Calculated results with some random noise added

With approximate HSE06, we obtain for a nearest-neighbor pair of Sn substituting for Si and a N_O substitution in α-quartz SiO2 a transition level below conduction band (0/-1) of 4 eV. With approximate HSE06, we obtain for Mg replacing a Ti atom in rutile TiO2 (remark: sensitive to the host's soft mode) an energy of the 0/-2 transition below the conduction band bottom of 2.95 eV. With approximate HSE06, we obtain for a nearest-neighbor pair of a vacant O site and a vacancy on the Be site in wurtzite BeO (remark: v_Be–v_O(-4) is lower with its parts further apart; v_Be–v_O(-4) may not be converged) a -2/-4 transition level relative to the CBM (downward) of -0.23 eV. With approximate HSE06, we obtain for the Be_Al-V_Al pair in wurtzite AlN [P63mc] (remark: Be_Al–v_Al can rearrange into a lower defect) an energy of the -1/-2 transition below the conduction band bottom of 3.52 eV. With approximate HSE06, we obtain for one Mg atom in place of a host Zr atom immediately neighbouring Ca at a site normally held by Zr in monoclinic ZrO2 [P21/c] (remark: the host may rearrange around Ca_Zr–Mg_Zr(-2)) a depth of the -2/-4 level below the CBM of 2.68 eV. With approximate HSE06, we obtain for a V_Hf vacancy beside W on the Hf site in HfZrO4 [Pc] (an ordered alloy) (remark: W_Hf–v_Hf(-5) may not be converged; some electrons of W_Hf–v_Hf(-7) may be the host's own; W_Hf–v_Hf(-7) may not be converged; W_Hf–v_Hf can rearrange into a lower defect; a level of W_Hf–v_Hf may be missing) a transition level below conduction band (-5/-7) of 0.32 eV. With approximate HSE06, we obtain for the first-neighbour pair formed by a vacant O site and a vacancy on the La sublattice in hexagonal La2O3 [P-3m1] a charge transition level (-1/-2) below the conduction band minimum of 0.56 eV. With approximate HSE06, we obtain for Si on Ga's site next to interstitial H in zinc-blende GaAs [F-43m] a +2/0 transition level relative to the CBM (downward) of 0.82 eV. Calculations on a complex of interstitial fluorine and a F_i interstitial in CaF2 [Fm-3m] with approximate HSE06 yield a distance of the -1/-2 level below the conduction band of 6.77 eV. With approximate HSE06, we obtain for P on C's site next to S on C's site in diamond (C) (remark: P_C–S_C(+3) may not be converged) a depth of the +3/+2 level below the CBM of 3.73 eV. With approximate HSE06, we obtain for P at a site normally held by S paired with F substituting for S at nearest-neighbour distance in 2H-MoS2 [P63/mmc] (remark: F_S–P_S(-2) has its parts in two layers; at or just beyond a band edge in HSE06) a distance of the -1/-2 level below the conduction band of 0.18 eV.